| Compound | Space group | Method | Static dielectric constant ε0 |
|---|---|---|---|
| cubic cesium auride (CsAu) | #198 | ML-DFT (r2SCAN) | 7.9 |
| tetragonal Ce2LaGeN5 | #140 | ML-DFT (r2SCAN) | 58.4 |
| Sb2TeS2 | R3m | ML-r2SCAN+rVV10 | 203 |
| Na5NbO5 | C2/m | ML-DFT (r2SCAN) | 11.3 |